Formula, Space group, Theory, Result
monoclinic scandium titanium nitride (ScTi5N3), C2/m, ML-r²SCAN, plasma frequency along the direction where it is highest 3.71 eV
Ag2GaPS4, Pmn21, ML-r2SCAN shifted to the HSE06 gap, ideal solar conversion efficiency of a 0.5 micron thick PV cell without phonon-assisted absorption 10.3 %
P3121 BeF2(10-11) on F-43m InP(100), -, ML-r2SCAN+rVV10 with HSE06 band edges, conduction band offset of BeF2 with respect to InP 3.46 eV
tetragonal CsTl(HF2)2, I422, ML-r2SCAN shifted to the HSE06 gap + spin-orbit coupling, refractive index extrapolated to infinite wavelength 1.577
tetragonal intermetallic La10ZnIn3Co2, P4/mmm, ML-r²SCAN, highest spin moment in any atom-centred sphere 0.67 μB
trigonal Y3AsTe2, P-3m1, ML-r2SCAN+rVV10, R(450 nm) 25.9 %
SrIrY4Si2, P4/mmm, ML-r²SCAN, "optical dielectric constant (imaginary part, 633 nm) 15.9"
Y2Co5Cu5, Pmmm, ML-r²SCAN, single-crystal elastic constant C13 87 GPa
Ba3NbCo2PoBiO11, I4/mcm, ML-r2SCAN shifted to the HSE06 gap, ideal solar conversion efficiency of a 0.5 micron thick PV cell without phonon-assisted absorption 7.8 %
tetragonal gallium zirconium niobium oxide (GaZrNbO6), P4_2nm, ML-r2SCAN+U and HSE06, highest polar LO phonon frequency 800 cm-1
Zr2CoNi3Si4, P-4m2, ML-r²SCAN, highest spin moment in any atom-centred sphere 0.94 μB
monoclinic intermetallic Ag3SrIr, Cc, ML-r2SCAN+rVV10, SOC-corrected cohesive energy 3.70 eV per atom